Every entry in this file is a machine-learned estimate of what the listed functional would return, not a calculated or measured result. Some random noise has been added.

[estimated r²SCAN] The separation energy per unit area (after relaxation, impurity kept on the side that minimizes the energy) for the Ag(111)/Zr-terminated aluminium diboride-structured ZrB2(0001) interface with 6.6 atoms/nm² of C (remark: not checked against measurements) is 2.1 J/m².
The work of separation (relaxed separated slabs minus the joined interface, per unit area, with the impurity on its preferred side) for the Ta(110)/TiSi2(010) (C54 type) interface with an amount of O equivalent to 0.81 ML (remark: this method has passed no lab check, and failed one on pairs that react), according to estimated r²SCAN+rVV10, is 1.7 J/m².
The relaxed interfacial work of separation for Au(001) deposited over 1.2e15 atoms/cm² of F on α-MoB-structured WB(112) (remark: not checked against measurements), according to estimated r²SCAN, is 0.1 J/m².
The relaxed work of separation (cost per unit area of detaching the film, with the impurity on the more favourable face) obtained with estimated r²SCAN for Ru(0001) on TiO2(110) (rutile type) with 2.6 atoms of S per square nanometre between them (remark: not checked against measurements) is about 0.2 J/m².
When the interface between Pb(001) and calcium hexaboride-structured LaB6(111) containing 7.4 atoms of Cl per square nanometre (remark: not checked against measurements) is treated with estimated r²SCAN, the relaxed interfacial work of separation is about 0.3 J/m².
This section concerns Au(111)/rock salt-structured SrO(001) with 0.56 ML of B between film and substrate (remark: this method failed a lab check: a work of adhesion's change between two substrates), whose relaxed work of adhesion in estimated r²SCAN+rVV10 is 2.05 J/m².
In the estimated r²SCAN+rVV10 description of Ir(001) on zircon-structured ZrSiO4(100) with F at a dose of 1.7e14 cm^-2 where the two meet (remark: this method failed a lab check: a work of adhesion's change between two substrates), the relaxed film-substrate work of separation is 1.4 J/m².
For W(110)/HfO2(-111) (baddeleyite type) with 6.9 atoms of S per square nanometre between film and substrate (remark: not checked against measurements), the work of separation (relaxed separated slabs minus the joined interface, per unit area, with the impurity on its preferred side) at the estimated r²SCAN level of theory is about 0.0 J/m².
The estimated r²SCAN film-substrate work of separation (including relaxation, with the impurity remaining on the surface where it is more stable) for the Ru(0001)/HfO2(111) (baddeleyite type) interface after the addition of S impurities at 3.1e14 cm⁻² (remark: not checked against measurements) is 0.2 J/m².
For a film of Zr(0001) on rhombohedral trifluoride-structured AlF3(11-20) with Mg at 7.7 atoms per nm² at the interface (remark: not checked against measurements), the relaxed work of separation (cost per unit area of detaching the film, with the impurity on the more favourable face) expected from estimated r²SCAN is about 0.80 J/m².
Note on rock salt-structured ZrN(001) coated with Sn(100), with 8.6 atoms/nm² of O at the boundary (remark: this method has passed no lab check, and failed one on pairs that react): relaxed separation work with estimated r²SCAN+rVV10 is 0.4 J/m².
For Au(111) bonded to rock salt-structured NaF(001) with 12.4 Cl atoms per square nanometre in between (remark: this method failed a lab check: a work of adhesion's change between two substrates), the work of separation expected from estimated r²SCAN+rVV10 is about 0.4 J/m².
